Estimates, from a fitted model

Columns: ML-estimated volume per atom [Å³]; ML-estimated shear modulus [GPa]; ML-estimated bulk modulus [GPa]; ML-estimated Debye temperature θ_D [K]; ML-estimated tensile modulus [gigapascals]
ZrO1.6H0.4 | 11.16 90 183 525 221
SbScSr | 29.5 31 47.5 255 77
Ca2In2O5 | 14.10 47 125 397 126
Na2.5Gd0.8Nb0.2Cl6 | 25.2 10 22.4 222 26.6
Ti3Zr2C3Sb2 | 15.29 80 143 430 214
SrIn3Si | 26.2 18 46.4 191 47.3
Sm2Ru3Cu9P7 | 14.33 64 137 339 163
Ta2.4Mn0.6CoAl4 | 14.84 100 179 422 260
K2CoTaO4F | 14.11 42 87 362 108
LuRh3P | 15.03 74 190 298 199
IrNa5O2N4H6Cl | 12.75 14 27.6 309 36.8
SiH4 | 13.79 3.1 3.52 221 7.5
MnCr2Si | 11.61 130 187 659 332
P21 H6C2SeCl2O | 13.06 5.4 9.7 219 13.7
TmAsTe | 24.2 44 77 258 108
HoHf2 | 25.2 39 75 210 100
Mn5ZnSb3 | 18.72 36 56 268 92
NiYSi2 (#63) | 16.19 68 122 475 175
Mn4P4H12SeO22 | 10.10 27 55 430 67
HoCd3Al7 | 19.24 44 74 344 113
Ba11Ge3C8 | 28.9 15 31.2 178 38.4
MgNiRu | 14.22 53 147 354 149
Cu8H8NiF4O8 | 10.02 23 59 337 59
Na1.5K0.5TiGeO5 | 13.53 39 75 480 103